1. Ga4Y [Imma], neutral V_Ga defect, Ga-rich: ML-r²SCAN unrelaxed formation energy E_f 0.6 eV
2. La21Mn8C12Sb7 [Fm-3m], neutral C vacancy, C-rich: ML-r²SCAN unrelaxed formation energy E_f 1.7 eV
3. Ga6Al3Ni20 [Fm-3m], neutral V_Ga defect, Ga-rich: ML-r²SCAN unrelaxed formation energy E_f 3.1 eV
4. Ga4BaO7 [C2/c], neutral V_O defect, O-rich: ML-r²SCAN unrelaxed formation energy E_f 4.9 eV
5. Ir3MgGe7 [R-3c], neutral V_Ir defect, Ir-rich: ML-r²SCAN unrelaxed formation energy E_f 3.2 eV
6. Cu2SiSe3 [Cc], neutral Se vacancy, Se-rich: ML-r²SCAN unrelaxed formation energy E_f 3.3 eV
7. Fe4CrSm [Pbam], neutral V_Cr defect, Cr-rich: ML-r²SCAN unrelaxed formation energy E_f 1.5 eV
8. NbZnF6 [P4_2/m], neutral V_F defect, F-rich: ML-r²SCAN unrelaxed formation energy E_f 6 eV
9. Ga7Ca2 [Cmcm], neutral V_Ga defect, Ga-rich: ML-r²SCAN unrelaxed formation energy E_f 0.7 eV
10. ZnSrSi3O8 [P-1], neutral V_O defect, O-rich: ML-r²SCAN unrelaxed formation energy E_f 6 eV
11. YSnP [P4/nmm], neutral Y vacancy, Y-rich: ML-r²SCAN+rVV10 unrelaxed formation energy E_f 6 eV
12. Al2SiO5 [P-1], neutral V_Al defect, Al-rich: ML-r²SCAN unrelaxed formation energy E_f 15 eV
13. NiCaO2 [R-3m], neutral V_Ca defect, Ca-rich: ML-r²SCAN unrelaxed formation energy E_f 9 eV
14. Ga3Al5N [P6_3/mmc], neutral V_Al defect, Al-rich: ML-r²SCAN unrelaxed formation energy E_f 0.7 eV
15. Zr2Ba5N6 [P-1], neutral V_Zr defect, Zr-rich: ML-r²SCAN unrelaxed formation energy E_f 12 eV
16. VO4 [C2/c], neutral Va_O defect, O-rich: ML-r²SCAN+rVV10 unrelaxed formation energy E_f 1.4 eV
17. Y3ScLa2 [C2/c], neutral V_Y defect, Y-rich: ML-r²SCAN unrelaxed formation energy E_f 1.8 eV
18. Ti13Se8 [C2/m], neutral V_Se defect, Se-rich: ML-r²SCAN unrelaxed formation energy E_f 4.0 eV
19. Sc3YO6 [C222_1], neutral V_O defect, O-rich: ML-r²SCAN unrelaxed formation energy E_f 7 eV
20. tetragonal praseodymium orthovanadate [I4_1/amd], neutral Va_V defect, V-rich: ML-r²SCAN unrelaxed formation energy E_f 18 eV
21. AuPt3Sc4 [R-3m], neutral V_Au defect, Au-rich: ML-r²SCAN unrelaxed formation energy E_f 1.3 eV
22. Ra3Si4P6 [P21/m], neutral Si vacancy, Si-rich: ML-r²SCAN+rVV10 unrelaxed formation energy E_f 3.4 eV
23. RbCa2LaTi [P4/mmm], neutral Ti vacancy, Ti-rich: ML-r²SCAN unrelaxed formation energy E_f 1.2 eV
24. Sc3CsO5 [Amm2], neutral V_O defect, O-rich: ML-r²SCAN unrelaxed formation energy E_f 7 eV
25. Mg2BiCu3O6 [C2/m], neutral V_O defect, O-rich: ML-r²SCAN unrelaxed formation energy E_f 4.2 eV
26. Zn3Er2RbSe5 [Cmcm], neutral V_Se defect, Se-rich: ML-r²SCAN unrelaxed formation energy E_f 4.0 eV
27. La4NTe3I3 [P6_3mc], neutral V_N defect, N-rich: ML-r²SCAN unrelaxed formation energy E_f 4.4 eV
28. vanadium nitride [I4/mmm], neutral Va_V defect, V-rich: ML-r²SCAN unrelaxed formation energy E_f 3.8 eV
29. NbCu2Te3 [C2/m], neutral V_Cu defect, Cu-rich: ML-r²SCAN unrelaxed formation energy E_f 0.51 eV
30. gadolinium aluminate [R-3c], neutral V_Gd defect, Gd-rich: ML-r²SCAN unrelaxed formation energy E_f 15 eV
31. CaBaAsF [P4/nmm], neutral V_F defect, F-rich: ML-r²SCAN unrelaxed formation energy E_f 7 eV
32. Ta6Hf2YNaO18 [P-1], neutral V_Na defect, Na-rich: ML-r²SCAN unrelaxed formation energy E_f 1.6 eV